ML estimates (not first-principles results)

At the ML model of a dielectric-dependent hybrid+SOC level, the β-Al$_{1.25}$Ga$_{0.75}$O$_{3}$/β-In$_{0.25}$Ga$_{1.75}$O$_{3}$ heterojunction grown on β-Al$_{0.5}$In$_{0.25}$Ga$_{1.25}$O$_{3}$(001) (remark: this method failed a lab check) shows an electron barrier from the first layer into the second of -1.22 eV.
According to an ML model of a dielectric-dependent hybrid+SOC, the Sr$_{0.5}$Ca$_{0.5}$HfO$_{3}$/LaAl$_{0.5}$Sc$_{0.5}$O$_{3}$ heterojunction grown on SrTiO$_{3}$(001) (remark: this method failed a lab check) has an electron barrier from the first layer into the second of 0.33 eV.
According to an ML model of a dielectric-dependent hybrid+SOC, the Sr$_{0.5}$Pb$_{0.5}$TiO$_{3}$/Sr$_{0.5}$Pb$_{0.5}$Hf$_{0.25}$Ti$_{0.75}$O$_{3}$ heterojunction grown on Ba$_{0.5}$Pb$_{0.5}$Sn$_{0.5}$Ti$_{0.5}$O$_{3}$(001) (remark: this method failed a lab check) has an electron barrier from the first layer into the second of 0.01 eV.
At the ML model of a dielectric-dependent hybrid+SOC level, PbTiO3/PbHfO3 on Ba0.5Pb0.5TiO3(001) (remark: this method failed a lab check) shows an electron barrier from the first layer into the second of 0.50 eV.
According to an ML model of a dielectric-dependent hybrid+SOC, the K$_{0.5}$Ag$_{0.5}$Nb$_{0.75}$Sb$_{0.25}$O$_{3}$/PbHf$_{0.25}$Ge$_{0.75}$O$_{3}$ heterojunction grown on SrTiO$_{3}$(001) (remark: this method failed a lab check) has an electron barrier from the first layer into the second of 0.80 eV.
According to an ML model of a dielectric-dependent hybrid+SOC, the β-In$_{0.25}$Ga$_{1.75}$O$_{3}$/β-Al$_{0.75}$In$_{0.5}$Ga$_{0.75}$O$_{3}$ heterojunction grown on β-Al$_{1.25}$Ga$_{0.75}$O$_{3}$(001) (remark: this method failed a lab check) has an electron barrier from the first layer into the second of 0.17 eV.
According to an ML model of a dielectric-dependent hybrid+SOC, the LaGaO$_{3}$/La$_{0.5}$Y$_{0.5}$ScO$_{3}$ heterojunction grown on Sr$_{0.5}$Pb$_{0.5}$SnO$_{3}$(001) (remark: this method failed a lab check) has an electron barrier from the first layer into the second of 0.84 eV.
According to an ML model of a dielectric-dependent hybrid+SOC, the Ca$_{0.5}$Pb$_{0.5}$HfO$_{3}$/SrZr$_{0.75}$Hf$_{0.25}$O$_{3}$ heterojunction grown on Ca$_{0.5}$Pb$_{0.5}$Zr$_{0.5}$Sn$_{0.5}$O$_{3}$(001) (remark: this method failed a lab check) has an electron barrier from the first layer into the second of 0.09 eV.
According to an ML model of a dielectric-dependent hybrid+SOC, the Ca$_{0.5}$Pb$_{0.5}$Sn$_{0.75}$Ti$_{0.25}$O$_{3}$/CaSnO$_{3}$ heterojunction grown on Ca$_{0.5}$Pb$_{0.5}$Zr$_{0.5}$Ge$_{0.5}$O$_{3}$(001) (remark: this method failed a lab check) has an electron barrier from the first layer into the second of -0.51 eV.
According to an ML model of a dielectric-dependent hybrid+SOC, the BaSnO$_{3}$/PbTiO$_{3}$ heterojunction grown on SrTiO$_{3}$(001) (remark: this method failed a lab check) has an electron barrier from the first layer into the second of 0.36 eV.
According to an ML model of a dielectric-dependent hybrid+SOC, the LaScO$_{3}$/Ba$_{0.5}$Ca$_{0.5}$SnO$_{3}$ heterojunction grown on PbTiO$_{3}$(001) (remark: this method failed a lab check) has an electron barrier from the first layer into the second of -2.79 eV.
At the ML model of a dielectric-dependent hybrid+SOC level, the KTa$_{0.5}$Sb$_{0.5}$O$_{3}$/SrHf$_{0.25}$Ge$_{0.75}$O$_{3}$ heterojunction grown on PrScO$_{3}$(001) (remark: this method failed a lab check) shows an electron barrier from the first layer into the second of -0.09 eV.